Learned estimates of DFT results (not calculations)

According to ML-r2SCAN+rVV10 with HSE06 band edges, Bi(0001) on Si-ended La2SiO5(010) (X1 oxyorthosilicate structure) has an n-type SBH of 2.64 eV.